Values estimated by a neural network (not simulated directly)

At the ML-DFT (r2SCAN) level, Ba5La8Pt5Rh3Y4 in P1 shows an elastic constant C11 of 55 GPa. According to ML-DFT (r2SCAN), TiZn6Al5 in C2/m has an elastic constant C11 of 152 GPa. At the ML-DFT (r2SCAN) level, the Hf-Ta-Bi compound Hf8TaBi2 in C2/m shows an elastic constant C11 of 165 GPa. According to ML-DFT (r2SCAN), MnCu7S12 in Im-3 has an elastic constant C11 of 140 GPa. According to ML-DFT (r2SCAN), the Zr-Pd-Cu compound ZrPd9Cu2 in P4/mmm has an elastic constant C11 of 219 GPa. According to ML-DFT (r2SCAN), Ti2Pd3Sc in P4mm has an elastic constant C11 of 170 GPa. According to ML-DFT (r2SCAN), the Hf-Zr-Nb compound Hf20Zr3Nb9 in P-3m1 has an elastic constant C11 of 183 GPa. At the ML-DFT (r2SCAN) level, MgO6SiTe in P312 shows an elastic constant C11 of 376 GPa. According to ML-DFT (r2SCAN), the Hf-Sn-In compound Hf4SnIn3 in P4/mmm has an elastic constant C11 of 178 GPa. At the ML-DFT (r2SCAN) level, Cu12Te3SmS16 in Amm2 shows an elastic constant C11 of 105 GPa. At the ML-DFT (r2SCAN) level, yttrium scandium nickel phosphide (YScNi2P2) in P-3m1 shows an elastic constant C11 of 273 GPa. According to ML-r2SCAN and HSE06, barium chromium niobium oxide (Ba2CrNbO6) in R-3m has an elastic constant C11 of 258 GPa. At the ML-DFT (r2SCAN) level, Zr2ScPd in P-3 shows an elastic constant C11 of 143 GPa. At the ML-DFT (r2SCAN) level, Hf6ZnP in P4/mmm shows an elastic constant C11 of 171 GPa. At the ML-DFT (r2SCAN) level, NiAu2Sn4 in C2/m shows an elastic constant C11 of 130 GPa. At the ML-DFT (r2SCAN) level, As8Ni7PtZr8 in P4mm shows an elastic constant C11 of 242 GPa. According to ML-r2SCAN+rVV10, CuSn2B4RhS11 in P-1 has an elastic constant C11 of 91 GPa. According to ML-DFT (r2SCAN), samarium ruthenium oxide (SmRu2O2) in Fddd has an elastic constant C11 of 271 GPa. At the ML-DFT (r2SCAN) level, the Zr-Pd-Ga compound Zr2PdGa in Amm2 shows an elastic constant C11 of 179 GPa. At the ML-r2SCAN+rVV10 level, strontium magnesium bismuth arsenide (SrMg2BiAs) in P3m1 shows an elastic constant C11 of 88 GPa. According to ML-DFT (r2SCAN), iridium copper arsenide (Ir6CuAs) in I4/mmm has an elastic constant C11 of 447 GPa. At the ML-DFT (r2SCAN) level, TmAlInFe2Au2 in Fm-3m shows an elastic constant C11 of 147 GPa. At the ML-DFT (r2SCAN) level, the Ir-Al-Sn compound IrAlSn4 in P4/mmm shows an elastic constant C11 of 122 GPa. According to ML-DFT (r2SCAN), titanium gallium silicide (Ti4GaSi7) in P-1 has an elastic constant C11 of 292 GPa. At the ML-DFT (r2SCAN) level, the Zr-Mn-Zn compound Zr2Mn2Zn3 in C2/m shows an elastic constant C11 of 159 GPa. According to ML-r2SCAN+U, As3CoKO9 in P-6c2 has an elastic constant C11 of 118 GPa. At the ML-DFT (r2SCAN) level, the Zr-Cu-In compound Zr5CuIn4 in P4/mmm shows an elastic constant C11 of 169 GPa. According to ML-r2SCAN+rVV10, ThSiTeAu2Se4 in P-1 has an elastic constant C11 of 53 GPa. According to ML-r2SCAN+rVV10, C14H20O2S in P1 has an elastic constant C11 of 19 GPa. According to ML-DFT (r2SCAN), the Ca-Pd-Ga compound CaPdGa in P-6m2 has an elastic constant C11 of 115 GPa. At the ML-DFT (r2SCAN) level, the Ti-Al-Co-Ru compound Ti4Al2CoRu in Cmm2 shows an elastic constant C11 of 267 GPa. At the ML-DFT (r2SCAN) level, yttrium indium sulfide (YIn3S6) in P21/m shows an elastic constant C11 of 111 GPa.